A fitted model's guesses for real and hypothetical materials.

Q: What does ML-DFT (r2SCAN) give for the (001) surface of CsLiY$_{2}$O$_{4}$ (space group Cmcm, orthorhombic)?
A: The IP is 3.36 eV.

Q: What does ML-r2SCAN+U give for the (011) surface of YLu$_{3}$Co$_{16}$Au$_{12}$O$_{48}$ (space group Cmcm, orthorhombic)?
A: The IP is 5.97 eV.